Properties predicted by machine learning for known or invented materials:

formula & space group & theory & refractive index \\
\hline
Ac6IrO12 & R-3 & ML-PBEsol+U & 2.38 \\
S28Sn5Y12 & P1 & ML-r2SCAN and r2SCAN+rVV10 & 2.62 \\
SnNAg & P21/c & ML-HSE06 hybrid DFT & 3.38 \\
Bi4O5Se & C2/m & ML-r2SCAN, of the electrons alone, at long wavelengths & 2.94 \\